Estimates for ideal, clean interfaces

1. Pm-3m LaB6(111) on Pn-3m Cu2O(111): estimated r2SCAN+rVV10 (remark: this method failed a lab check: work of separation) work of separation per unit area 1.98 J m-2
2. R-3 La4Ti3O12(10-14) on F-43m ZnS(100): estimated r2SCAN+rVV10 work of separation per unit area 1.26 J m-2
3. ZnO (10-10) covered by Pd2B (110): estimated r2SCAN+rVV10 (remark: this method failed a lab check: work of separation) work of separation per unit area 1.37 J m-2
4. ZnSe (110) covered by SrRuO3 (100): estimated r2SCAN+rVV10 (remark: this method failed a lab check: work of separation) work of separation per unit area 1.23 J m-2
5. B13C2 (0001) covered by PaIr3 (111): estimated r2SCAN+rVV10 work of separation per unit area 5.38 J m-2
6. CuInS2 (101) covered by VNi3 (112): estimated r2SCAN+rVV10 (remark: this method failed a lab check: work of separation) work of separation per unit area 2.46 J m-2
7. Pnma LaLuO3(100) on R3m CsGeI3(11-20): estimated r2SCAN+rVV10 work of separation per unit area 0.45 J m-2
8. SnF3 (111) covered by Nb4AlC3 (0001): estimated r2SCAN+rVV10 (remark: this method failed a lab check: work of separation) work of separation per unit area 1.49 J m-2